Approximate values: calculated results with some random noise added.

Modelling the crystalline Ti–ZrO₂ interface, with 2 interfacial O atoms per nm² (remark: a learned potential made the glass) with approximate r²SCAN, one finds that the work of separation W_sep without relaxation is 4.80 J m-2.
Evaluating the work of separation W_sep without relaxation for the largely disordered AuLu–Al₂O₃ interface, with 2 interfacial O atoms per nm² (remark: a learned potential made the glass) with approximate r²SCAN gives about 3.7 J m-2.
The approximate r2SCAN+rVV10 result for the ideal work of separation (unrelaxed) of a Ti₂CCl₂ contact to monolayer Bi₂Se₃ is about 0.1 J m-2.
Approximate r²SCAN work of separation W_sep without relaxation for the IrRu–SiO₂ interface (remark: a learned potential made the glass): 0.77 J m-2.
Approximate r²SCAN work of separation W_sep without relaxation for the crystalline Mo₃Ta–HfO₂ interface, with 2 interfacial O atoms per nm² (remark: a learned potential made the glass): about 2.5 J m-2.
In this work, the work of separation W_sep without relaxation for largely disordered Be3Nb on amorphous ZrO2 (remark: a learned potential made the glass) at the approximate r²SCAN level is about 3.93 J m-2.
In the approximate r²SCAN description of crystalline Rh3Al on amorphous ZrO2 (remark: a learned potential made the glass), the work of separation W_sep without relaxation is about 1.88 J m-2.
The short answer is that the approximate r²SCAN work of separation W_sep without relaxation for the Be₃Co–Al₂O₃ interface (remark: a learned potential made the glass) is about 2.8 J m-2.
At the approximate r²SCAN level, the work of separation W_sep without relaxation for the largely disordered Al₃Y–HfSiO₄ interface, with 4.5 interfacial O atoms per nm² (remark: a learned potential made the glass) is 1.97 J m-2.
In the approximate r²SCAN description of crystalline W3Al on amorphous Al2O3 with 2 O/nm² between them (remark: a learned potential made the glass), the work of separation W_sep without relaxation is about 2.11 J m-2.
The approximate r2SCAN+rVV10 data give the ideal work of separation (unrelaxed) for a Ti₃C₂Cl₂ contact to monolayer PdSe₂ as about 0.15 J m-2.
For the work of separation W_sep without relaxation of crystalline Mo3Ti on amorphous Al2O3 with 4.5 O/nm² between them (remark: a learned potential made the glass), approximate r²SCAN yields 1.49 J m-2.
For reference, the approximate r²SCAN work of separation W_sep without relaxation for largely disordered AgPb on amorphous ZrO2 (remark: a learned potential made the glass) is 1.09 J m-2.
